Estimated by a model fitted to DFT

Formula, Space group, Case, Functional, Result
carbon, Fd-3m, chlorine–carbon defect pair (Cl_{C}–C_{i}), ML-estimated DFT-HSE06, binding energy of the complex for (Cl_{C}–C_{i})[−1] from Cl_{C}[0] + C_{i}[−1] (isolated defects minus complex) 6.47 eV
sinoite (disilicon dinitride oxide), -, carbon–phosphorus defect pair (C_{O}–P_{Si}), ML-predicted DFT-HSE06, binding energy of the complex for neutral defects (isolated defects minus complex) 4.36 eV